Rough figures, taken from calculations and perturbed at random.

The approximate r²SCAN with HSE06 band edges number for the p-type Schottky barrier height of PtSn deposited on AlGaN2(0001) (remark: this method failed its lab check) is about 2.6 eV.
Within the approximate r²SCAN with HSE06 band edges approximation, the p-type Schottky barrier height for PdBi2 deposited on AlP(001) (remark: this method failed its lab check) takes the value 1.1 eV.
For the p-type Schottky barrier height of single-layer ZrSe2 on a TiSe2 electrode (remark: this method failed a lab check: a barrier's change between two contacts, against spectra), approximate r²SCAN+rVV10 with HSE06 band edges yields 0.7 eV.
For the p-type Schottky barrier height for Zr2Ga deposited on Ga2AsSb(001) (remark: this method failed its lab check), the approximate r²SCAN with HSE06 band edges value is about 0.41 eV.
